orthorhombic Ca3Al2P4 (space group Pnnm) / ML-r2SCAN+rVV10 / Debye temperature of the mean phonon frequency 460 K